| compound | symmetry | theory | CBM effective mass [mₑ] |
|---|---|---|---|
| monoclinic Mo3Nd2O12 | C2/c, no. 15 | ML-r²SCAN | 3.6 |
| orthorhombic HoScNa2Se4 | Imma, no. 74 | ML-r²SCAN | 0.61 |
| RbMgRhBr6 | P312 | ML-r²SCAN+rVV10 | 6.5 |
| SrSi2S5 | R-3c | ML-r²SCAN | 1.35 |
| orthorhombic TiCuCsSeS2 | C2221, no. 20 | ML-r²SCAN+rVV10, without spin-orbit coupling, over all directions | 2.01 |
| SrHgSe2 | P4/nmm | ML-r²SCAN+rVV10 | 0.201 |
| SrC2O2N2 | R3c | ML-r²SCAN | 3.9 |
| KGd2YO4I2 | Cmc21 | ML-r²SCAN+rVV10 | 4.0 |
| monoclinic ZrMgGd2O6 | P21/c, no. 14 | ML-r²SCAN | 7.9 |
| orthorhombic AsSF | Pnma, no. 62 | ML-r²SCAN+rVV10 | 0.58 |
| Pa2Sn5O11 | Immm | ML-r²SCAN | 3.3 |
| trigonal CdPb2S3 | P3m1, no. 156 | ML-r²SCAN+rVV10 | 0.28 |
| monoclinic YLa2Cs3O6 | C2/m, no. 12 | ML-r²SCAN | 0.58 |
| orthorhombic Cu2InScAs2O10 | Pnma, no. 62 | ML-r²SCAN+U | 10.4 |
| hexagonal Y3NaGeS7 | P63, no. 173 | ML-r²SCAN | 0.98 |
| monoclinic BaCsCl3 | C2/m, no. 12 | ML-r²SCAN+rVV10 | 0.55 |